Estimates, from a fitted model

For each compound: ML-estimated a lattice parameter [Å]; ML-estimated room-temperature thermal conductivity [W m⁻¹ K⁻¹]; ML-estimated shear modulus [GPa]; ML-estimated bulk modulus B [gigapascals]
Pm-3m Mg0.68NZn3.32, 4.34 19.6 46.0 90
Pt2Zr7Pr (#139), 9.3 4.72 33.8 101
Pt3LaB (#99), 4.11 28.5 65 163
R-3m LuRuFe4Ge2, 6.4 7.5 65 147
BaBe2N1.8C0.2 (#140), 6.15 4.52 56 93
Ni0.981Fe0.008Ba0.008Co0.004S (#160), 7.9 8.9 52 107
R-3c Lu0.62Sm1.38S3, 7.8 1.41 35.6 76
I4/mmm La1.85Ba0.15NiO4, 4.03 2.49 68 131
CaMn0.9Ni0.1S2 (#129), 6.24 2.41 29.6 59
K0.855Rb0.095Ni1.86Se2 (#139), 4.01 2.56 16.8 37.2
LuPr (#225), 3.81 11.6 20.1 38.9
elpasolite GdNaRb2F6, 8.8 1.51 21.2 40.1
CrSr2N2Cl (#166), 4.24 2.66 33.5 65
Li2Ir0.99Ni0.01 (#191), 4.34 64 43.4 91
HoSiAu (#187), 4.26 5.1 57 110
ZrLi2Cl6 (#128), 6.7 1.30 11.6 19.2